Estimates, from a fitted model

Columns: ML-estimated refractive index; ML-estimated band gap energy [electronvolts]; ML-estimated enthalpy of formation ΔH_f [eV/atom]; ML-estimated mean atomic volume [Å³]; ML-estimated heat conductivity [W/(m K)]
KNaSeO4 (space group P31c) | 1.52 5.13 -1.61 15.7 1.52
potassium cesium aluminum fluoride K2CsAlF6 | 1.39 9.86 -3.47 17.0 1.19
KTiGaS4 | 2.32 2.00 -1.32 25 1.36
Sm3B2H3S6 | 2.42 2.47 -1.36 17.8 1.81
K8La3TeBr21 | 1.80 3.36 -1.89 35 0.453
Rb2Cd2Se3O12 | 1.65 4.14 -1.27 16.1 1.48
PH5CO3 | 1.49 7.36 -1.11 9.4 1.90
Ba4P2O (space group I4/mmm) | 2.84 1.20 -1.64 31 0.85